Surrogate-model predictions for real and hypothetical materials.

Task: estimate the ML-r²SCAN result for Ba3Sr3As2P2 in Pm.
Answer: ionic permittivity 13.6

Task: estimate the ML-r²SCAN result for CuErO2 in No. 62.
Answer: ionic permittivity 8.6

Q: What does ML-r²SCAN give for RuCu2BaH8 in No. 164?
A: The ionic permittivity is 8.4.

Q: What does ML-r²SCAN give for WAmRbSO8 in No. 62?
A: The ionic permittivity is 6.5.

Q: What does ML-r2SCAN and HSE06 give for IrRh2MgO6 in No. 146?
A: The ionic permittivity is 3.78.

Task: estimate the ML-r²SCAN result for PbBaSi3O9 in No. 188.
Answer: ionic permittivity 5.3

Q: What does ML-r²SCAN give for CsNd2NbO6 in C2/m?
A: The ionic permittivity is 10.3.

Task: estimate the ML-r²SCAN result for GaAg2BiTe2S2 in P3.
Answer: ionic permittivity 11.3

Q: What does ML-r2SCAN and HSE06 give for Al2HfO5 in Pbam?
A: The ionic permittivity is 9.6.

Task: estimate the ML-r²SCAN result for CaSn(AsO4)2 in C2/c.
Answer: ionic permittivity 5.8

Task: estimate the ML-r2SCAN and r2SCAN+rVV10 result for NdSBr in No. 14.
Answer: ionic permittivity 7.0

Task: estimate the ML-r2SCAN+U and HSE06 result for CoAsO4 in I41md.
Answer: ionic permittivity 7.6

Task: estimate the ML-r²SCAN result for SnZn2GeSb4 in No. 82.
Answer: ionic permittivity 1.38

Q: What does ML-r2SCAN and r2SCAN+rVV10 give for MgCa8As6 in R-3?
A: The ionic permittivity is 8.8.

Q: What does ML-r²SCAN give for Zn2NbRbGe3Te9O2 in No. 1?
A: The ionic permittivity is 4.36.

Task: estimate the ML-r²SCAN result for MgAg2SiSe4 in No. 121.
Answer: ionic permittivity 2.47